Machine-learning estimates, not calculations

Compound, Space group, Case, Functional, Result
HfO2, Pca21, Al on Hf's site next to interstitial Co, estimated DFT-HSE06, binding energy (positive if they attract) (Al_Hf(0) + Co_i(+3) → Al_Hf–Co_i(+3)) 1.04 eV
3C-silicon carbide, -, pair made of a nitrogen-on-carbon substitution and an aluminum-on-silicon substitution, surrogate DFT-HSE06, binding energy (positive if they attract) (between neutral defects) 2.94 eV